| Crystal | Space group | Case | Method | Remark | Transition level ε(0/-1) measured from the VBM [eV] |
|---|---|---|---|---|---|
| Zn2TeO4 | C2/c | Zn vacancy | ML-HSE06 | further charges may be stable | 0.94 |
| Cu2 Mg1 S2 Se2 Si1 | Fmm2, orthorhombic | P incorporated on the S sublattice (PS) | ML-r2SCAN with HSE06 band edges | further charges may be stable | 0.81 |
| AlP (aluminium phosphide) | F-43m, cubic | Co incorporated on the Al sublattice (CoAl) | ML-HSE06 | further charges may be stable | 0.57 |
| ZrMo2O8 | P213 | interstitial H | ML-DD-RSH-CAM | further charges may be stable | 5.68 |
| MgCN2 | R-3m | S on N's site | ML-r2SCAN with HSE06 band edges | further charges may be stable | 3.05 |
| SiTe2 | I41/acd | Si vacancy | ML-DD-RSH-CAM | further charges may be stable | 1.15 |
| MgNb<sub>2</sub>O<sub>6</sub> (magnesium niobate) | Pbcn, orthorhombic | N incorporated on the O sublattice (NO) | ML-HSE06 | further charges may be stable | 2.04 |
| BaGeO<sub>3</sub> (barium germanate) | C2/c, monoclinic | vanadium incorporated on the Ge sublattice | ML-r2SCAN with HSE06 band edges | further charges may be stable | 4.73 |
| As4 La4 S1 Zn1 | R3m, rhombohedral | W incorporated on the As sublattice (WAs) | ML-HSE06 | further charges may be stable | 0.55 |
| AgAlO<sub>2</sub> (silver aluminum oxide) | R-3m, rhombohedral | Mg incorporated on the Al sublattice (MgAl) | ML-HSE06 | further charges may be stable | 0.01 |
| Na2O2Se | P-3m1 | V on Na's site | ML-r2SCAN with HSE06 band edges | further charges may be stable | 2.62 |
| RhF<sub>3</sub> (rhodium trifluoride) | R-3c, rhombohedral | O incorporated on the F sublattice (OF) | ML-r2SCAN with HSE06 band edges | further charges may be stable | 2.68 |
| Ca3 Fe2 O12 Re2 | P1, triclinic | Fe-site vacancy (VFe) | ML-HSE06 | further charges may be stable | 0.68 |
| AgCuAl2S4 | I-42m | N on S's site | ML-DD-RSH-CAM | further charges may be stable | 1.57 |
| B2 Ba2 Mg1 O6 | R-3m, rhombohedral | K incorporated on the Ba sublattice (KBa) | ML-DD-RSH-CAM | further charges may be stable | 1.53 |
| As4 Ba3 Ca3 Ga3 P3 | P-1, triclinic | Ba-on-Ga antisite defect (BaGa) | ML-HSE06 | further charges may be stable | 0.20 |